Properties predicted by machine learning for materials that may not exist:

1. RbBa₂NpO₅ (space group #71): ML-r²SCAN hole mass 15.8 m_e